Machine-learning estimates, not calculations

compound, symmetry, system, method, remark, result
HfO2, Pca21, Fe on Hf's site next to Sc on Hf's site, surrogate HSE06, shallow levels aren't counted, charge-state transition level (−/0) referenced to the VBM 1.11 eV
theta-aluminum oxide, -, Nb–Si defect pair (NbAl–SiAl), estimated HSE06, -, pairing energy (positive if bound) for Nb_Al[0] + Si_Al[−] → (Nb_Al-Si_Al)[−] 0.88 eV
4H-silicon carbide, -, F–In defect pair (FC–InC), surrogate HSE06, -, pairing energy (positive if bound) for F_C[3+] + In_C[0] → (F_C-In_C)[3+] 1.24 eV